Estimates, from a fitted model

For each compound: ML-estimated highest zone-centre phonon frequency [cm⁻¹]; ML-estimated volume modulus [GPa]; ML-estimated formation enthalpy [eV/atom]; ML-estimated total thermal conductivity [W/(m K)]
SmWB2: 720 193 -0.49 17.7
Mg0.96Fe0.04O: 470 166 -3.0 17.5
DyInO3: 620 165 -2.9 9.1
Zn0.99Hg0.01PS3: 580 36.2 -0.58 2.25
BaHoNi2SbAs2: 240 73 -0.9 12.3
AlRhO3: 730 241 -2.2 12.5
Sr2Cd2As3: 190 49.4 -0.9 1.65
Nb0.89Ta0.11S2: 410 57 -1.2 8.4
DyMnSbO: 400 67 -1.9 3.22
GaFePO5: 1200 83 -2.2 2.92
Rb2LiSc0.99Ga0.01F6: 500 42.4 -3.6 1.84
RbBrF4: 540 14.8 -1.7 0.71
NaGd0.99Cs2Cr0.01Cl6: 270 22.0 -2.5 0.83
Y6Mo0.96Sb0.04O12: 780 148 -3.6 2.74
Rb8Cd5P6: 280 25.0 -0.43 1.46
HN3: 3600 9.3 0.43 3.22
TlCrTe2: 200 36.9 -0.38 1.07
K2ZnZr2Sb2Cl6: 330 23.8 -1.6 0.74
KNa2ScF6: 550 40.5 -3.6 2.00
LaZn2S5: 410 58 -1.3 1.40
YC6: 1700 142 -0.08 41.7
AsN3 (Cmcm): 1700 20.8 0.65 10.3
SrCaGeO4 (Pna21): 810 87 -2.9 2.25
La3P2C3 (P2/m): 1200 83 -0.9 3.20
Rb2LiYb6YF24: 590 61 -4.0 1.71
SrH2CO3Cl: 3200 38.8 -1.8 1.52
LiS0.85Se0.15O3F: 1300 17.2 -1.9 1.51
Na0.9Li0.1CoO6I: 820 49.5 -0.9 3.35
BiS0.24O0.76I: 490 34.2 -0.8 0.83
CuNiSe2: 240 77 -0.29 8.5
Bi0.62Sb1.38Te3: 160 38.5 -0.13 1.19
Tl2CdI4: 130 13.6 -0.68 0.301